AuGa2/ZnO(10-10) contact | ML-r2SCAN | interface energy E_int: 0.67 J m-2